Q: What does an ML model of a dielectric-dependent hybrid + spin-orbit coupling give for KTa0.5Sb0.5O3/Ba0.5Pb0.5TiO3 on a (001) LaScO3 substrate (remark: this method failed a lab check)?
A: The hole barrier from the first layer into the second is -1.10 eV.

Task: estimate the ML-r2SCAN+rVV10 result for KAgZrTe3 [P2_1/m].
Answer: bulk modulus 27.3 GPa

Task: estimate the ML-r²SCAN result for BO [R-3m].
Answer: electronic permittivity by r2SCAN 3.21

Q: What does an ML model of a learned potential give for amorphous S34Ga66?
A: The density is 4.11 g/cm³.

Task: estimate the ML-r2SCAN with HSE06 band edges result for an aluminum interstitial (Al_i) in ScAl3P4 [P-43m] (remark: further charges may be stable).
Answer: transition level above valence band (+1/0) 2.26 eV

Task: estimate the ML-r2SCAN+rVV10 with HSE06 band edges result for a phosphorus vacancy defect (VP) in CdSnNP [I2_12_12_1] (in the growth limit that most favours this defect) (remark: further charges may be stable).
Answer: formation energy with Fermi level in mid gap 1.04 eV

Task: estimate the ML-r2SCAN+rVV10 result for AgInO(AsO4) [Pnma].
Answer: energy of formation -1.23 eV per atom

Q: What does ML-r2SCAN with HSE06 band edges give for V2Ga5 on AlGaN2(0001) (remark: this method failed a lab check)?
A: The electron barrier is 2.07 eV.

Q: What does ML-r2SCAN+rVV10 give for Hf–Al–La–O glass (20.8 at.% Hf, 10.4 at.% Al, 4.7 at.% La and 64.2 at.% O) (remark: a learned potential made the glass)?
A: The formation energy is -3.62 eV/atom.

Q: What does ML-r2SCAN+rVV10 give for Zn–Sn–Ga–In–O glass (19.3 at.% Zn, 14 at.% Sn, 6.6 at.% Ga, 1.2 at.% In and 58.9 at.% O) (remark: a learned potential made the glass)?
A: The density is 6.05 g/cm³.

Task: estimate the ML-r²SCAN result for Ag7Ga [Fm-3m].
Answer: predicted band gap 0.00 eV

Q: What does ML-r²SCAN give for Cs3NaAgPt6Se12 [P1]?
A: The shear modulus is 9.6 GPa.